Properties predicted by machine learning for known or invented materials.

Task: estimate the ML-HSE06 result for the (101) surface of RbKTe4 in P4/nbm (from the bulk band edges).
Answer: ionization energy 4.33 eV

Task: estimate the ML-r2SCAN+U result for the rubidium potassium cobalt fluoride Rb₂KCoF₆ in Immm.
Answer: bulk modulus 40.4 GPa